Approximate values from a learned model (not simulated directly)

ML-r2SCAN run on Ga₂CoCu₅ (Pbam, orthorhombic), (041)-oriented surface finished: workfunction = 4.76 eV
ML-r2SCAN run on O in Ir at 850 K finished: ΔG_seg (bulk → GB) = -1.34 eV
ML-r2SCAN run on Th₃N (P3₁21, trigonal) finished: electron-phonon resistivity at 300 K = 95 μΩ-cm
ML-r2SCAN run on Sm2Ni2In (Cmmm) finished: E_form = -0.50 eV atom⁻¹